Estimates, from a fitted model

For each compound: ML-estimated band gap [eV]; ML-estimated high-frequency dielectric constant; ML-estimated melting point [K]
Br1 O8 Sr3 Te3 is 3.69 3.58 1300
hexagonal Ga₂S₁.₄₇Te₁.₅₃ (P6₁) is 1.95 6.9 1200
Rb3 S8 Sb2 Sm1 is 2.12 4.63 980
Cd0.82Hg0.18S is 1.87 5.7 1500
Ca₀.₁₂Sr₁.₈₈CeO₄ is 3.63 3.95 2100
Bi1 Er1 O8 P2 is 4.41 3.56 1500
FeCdGa4Se8 (P-4) is 2.06 6.7 1200
K0.02Ag0.98GaO2 is 2.60 5.1 1600